Surrogate-model predictions

formula; functional; remark; result
La(111) [Fm-3m]/HfMo2(111) [Fd-3m] interface; ML-estimated r2SCAN+rVV10; -; interface separation energy 3.45 J/m^2
Pd(110) [Fm-3m]/Y2BiO2(101) [I4/mmm] interface; ML-estimated r2SCAN+rVV10; -; interface separation energy 2.42 J/m^2
TaSe3(001) [P21/m]/Mg(10-10) [P63/mmc] interface; ML-estimated r2SCAN+rVV10; -; interface separation energy 1.13 J/m^2
SrSn(010) [Cmcm]/Ca2SiO4(100) [Pnma] interface; ML-estimated r2SCAN+rVV10; this method failed a lab check: work of separation; interface separation energy 0.98 J/m^2
Pt(110) [Fm-3m]/LaRh(111) [Cmcm] interface; ML-estimated r2SCAN+rVV10; -; interface separation energy 4.26 J/m^2
Co2AlSi2(11-20) [P-3m1]/TaNi2(001) [I4/mmm] interface; ML-estimated r2SCAN+rVV10; -; interface separation energy 3.96 J/m^2
Cu(100) [Fm-3m]/Bi(01-15) [R-3m] interface; ML-estimated r2SCAN+rVV10; -; interface separation energy 1.56 J/m^2
P42/mnm V8N(110) on Fm-3m PbS(100); ML-estimated r2SCAN+rVV10; this method failed a lab check: work of separation; interface separation energy 3.06 J/m^2
YSi2(101) [I41/amd]/LiRhO2(10-14) [R-3m] interface; ML-estimated r2SCAN+rVV10; this method failed a lab check: work of separation; interface separation energy 2.77 J/m^2
Pt(110) [Fm-3m]/NaHoS2(0001) [R-3m] interface; ML-estimated r2SCAN+rVV10; this method failed a lab check: work of separation; interface separation energy 1.28 J/m^2
Y2C(0001) [R-3m]/YVO4(100) [I41/amd] interface; ML-estimated r2SCAN+rVV10; this method failed a lab check: work of separation; interface separation energy 2.08 J/m^2
HfSe3(001) [P21/m]/LaSeF(10-10) [P63/mmc] interface; ML-estimated r2SCAN+rVV10; -; interface separation energy 0.26 J/m^2
Os(0001)/rock salt-type MgO(110) interface; ML-estimated r2SCAN+rVV10; this method failed a lab check: a work of adhesion's change between two substrates; work of interfacial separation per unit area 2.36 J/m^2
TiW(110) [Fd-3m] [bcc (110)]/FeNi3(111) [Pm-3m] interface; ML-estimated r2SCAN+rVV10; -; interface separation energy 5.35 J/m^2
TlBr(110) [Pm-3m]/YNiBi(110) [F-43m] interface; ML-estimated r2SCAN+rVV10; -; interface separation energy 1.03 J/m^2
C2/m SrBi2O4(100) on I41/amd Mg2NF(001); ML-estimated r2SCAN+rVV10; -; interface separation energy 0.51 J/m^2